Rough figures, taken from calculations and perturbed at random

{"formula": "rhombohedral LaAlO3", "sg": "R-3c", "case": "N on O's site next to a vacancy of O", "xc": "approximate HSE06", "remark": "N_O–v_O(+6) may not be converged; N_O–v_O(+5) may not be converged", "transition level above valence band (+6/+5) [eV]": 1.6}
{"formula": "β-Ga2O3", "case": "F_O-Li_Ga pair", "xc": "approximate HSE06", "0/-1 charge-state transition energy above the VBM [eV]": 1.23}
{"formula": "monoclinic ZrO2", "case": "Ca on Zr's site next to Y on Zr's site", "xc": "approximate HSE06", "remark": "the host may rearrange around Ca_Zr–Y_Zr(0); the host may rearrange around Ca_Zr(0)", "E_B (neutral) [eV]": 0.89}
{"formula": "cubic Y2O3", "case": "first-neighbour pair formed by interstitial O and a single Zr atom replacing Y", "xc": "approximate HSE06", "thermodynamic +2/+1 level above the valence band [eV]": -0.23}
{"formula": "θ-Al2O3", "case": "O monovacancy paired with a vacant Al site at nearest-neighbour distance", "xc": "approximate HSE06", "thermodynamic +2/+1 level above the valence band [eV]": 0.05}
{"formula": "zircon, ZrSiO4", "case": "La_Zr-Y_Zr pair", "xc": "approximate HSE06", "E_B (neutral) [eV]": 0.08}
{"formula": "monoclinic HfO2", "case": "barium replacing a hafnium atom next to a Si_Hf substitution", "xc": "approximate HSE06", "remark": "the host may rearrange around Ba_Hf–Si_Hf(+1); a lower state of Ba_Hf–Si_Hf(+1) may be missing; the host may rearrange around Ba_Hf–Si_Hf(0)", "ε(+1/0) measured down from the conduction band edge [eV]": 4.75}
{"formula": "α-quartz SiO2", "case": "interstitial O next to interstitial O", "xc": "approximate HSE06", "remark": "O_i–O_i(-3) is lower with its parts further apart; O_i–O_i(-3) may not be converged", "-2/-3 ionization level above the VBM [eV]": 6.87}
{"formula": "silicon", "case": "Au at a site normally held by Si with one H atom in an interstitial position as its nearest neighbour", "xc": "approximate HSE06", "transition level above valence band (-1/-2) [eV]": 0.87}
{"formula": "HfZrO4", "sg": "Pc", "case": "nearest-neighbor pair of yttrium at a zirconium site and magnesium on the hafnium site, an ordered alloy", "xc": "approximate HSE06", "remark": "the host may rearrange around Mg_Hf(0)", "defect-pair binding energy for Mg_Hf(0) + Y_Zr(-1) → Mg_Hf–Y_Zr(-1) [eV]": 0.65}
{"formula": "YOF", "sg": "R-3m", "case": "-4 state of Mg_Y + V_Y complex, rhombohedral", "xc": "approximate r2SCAN", "remark": "1 of the search's elastic bands or relaxations gave no result, which could hide a lower path; The guest and the vacancy have formal charges of one sign, so they may repel, and be kept together only by the definition", "migration barrier (within the (0 0 1) plane) [eV]": 2.93}
{"formula": "SiGe, ordered as zinc blende (the real alloy is random)", "case": "Sn_Ge-F_i complex", "xc": "approximate HSE06", "remark": "Sn_Ge–F_i(0) may not be converged; Sn_Ge(0) can rearrange into a lower defect; F_i can rearrange into a lower defect", "binding energy in the neutral charge state [eV]": 0.05}
{"formula": "hexagonal BN", "case": "magnesium on the boron site paired with a vacancy on the nitrogen site", "xc": "approximate HSE06", "charge-neutral pair binding energy [eV]": 6.07}
{"formula": "rutile GeO2", "case": "one Si atom in place of a host Ge atom as a nearest neighbour of a vacant Ge site", "xc": "approximate HSE06", "remark": "Si_Ge–v_Ge(-4) may not be converged; Si_Ge–v_Ge can rearrange into a lower defect", "-3/-4 level, VBM-referenced [eV]": 2.52}
{"formula": "wurtzite GaN", "case": "nearest-neighbour pair of the Al-on-Ga substitution and Al substituting for Ga", "xc": "approximate HSE06", "equilibrium binding energy at the valence band's top [eV]": 0.09}
{"formula": "CaF2", "sg": "Fm-3m", "case": "vacancy left by a missing Ca atom adjacent to Na substituting for Ca", "xc": "approximate HSE06", "remark": "the host may rearrange around Na_Ca–v_Ca(0); the host may rearrange around v_Ca(0)", "fixed-charge binding energy (q = 0) [eV]": 0.42}